Estimated by a model fitted to DFT

Q: What does ML-predicted HSE06 give for a nearest-neighbor pair of Sn on the Al site and C on the Al site in θ-Al2O3?
A: The binding energy of the pair in charge state 0 is 1.31 eV.

Task: estimate the ML-predicted HSE06 result for Sb on Zr's site next to Y on Zr's site in monoclinic ZrO2 (remark: shallow levels aren't counted).
Answer: energy of the +1/0 transition above the valence band top 0.41 eV

Task: estimate the estimated HSE06 result for an extra N atom between lattice sites next to one C atom in place of a host O atom in α-quartz SiO2.
Answer: binding energy (positive if they attract) (C_O(+1) + N_i(+1) → C_O–N_i(+2)) 3.74 eV

Task: estimate the ML-HSE06 result for a complex of As at a substitutional site and a vanadium interstitial defect in diamond cubic silicon (remark: shallow levels aren't counted).
Answer: transition level ε(+/0) measured from the VBM 0.82 eV

Task: estimate the ML-predicted HSE06 result for a nearest-neighbor pair of P on the Ga site and substitutional Cd on the Ga sublattice in zinc-blende GaAs.
Answer: complex binding energy for total charge -1 0.19 eV

Task: estimate the ML-HSE06 result for one Y atom in place of a host Hf atom and Fe on the Hf sublattice side by side in monoclinic HfO2 (P21/c).
Answer: binding energy (positive if they attract) (Fe_Hf(0) + Y_Hf(-1) → Fe_Hf–Y_Hf(-1)) 0.27 eV

Q: What does ML-HSE06 give for a complex of F at a C site and a Sc_C substitution in 4H-SiC (remark: shallow levels aren't counted)?
A: The E_C − ε(+1/0) is 1.52 eV.

Q: What does surrogate HSE06 give for interstitial Sn [0] in bixbyite In2O3?
A: The energy barrier for diffusion (excluding formation) is 1.21 eV.

Q: What does ML-HSE06 give for S at a site normally held by N as a nearest neighbour of the V_N defect in wurtzite GaN (remark: shallow levels aren't counted)?
A: The ε(+2/+1) − E_V is 2.43 eV.

Task: estimate the ML-HSE06 result for Te on Ge's site next to interstitial Na in germanium.
Answer: stabilization energy of the pair in Te_Ge(+2) + Na_i(+1) + 2 e⁻ → Te_Ge–Na_i(+1) 0.13 eV

Q: What does estimated HSE06 give for substitutional yttrium on the zirconium sublattice next to a F_i interstitial in zircon (ZrSiO4) (remark: shallow levels aren't counted)?
A: The -1/-2 ionization level above the VBM is 1.96 eV.

Task: estimate the ML-HSE06 result for a complex of a Nb_Sn substitution and a Sn atom at an interstitial site in tetragonal SnO (remark: shallow levels aren't counted).
Answer: energy of the +3/+1 transition above the valence band top 0.17 eV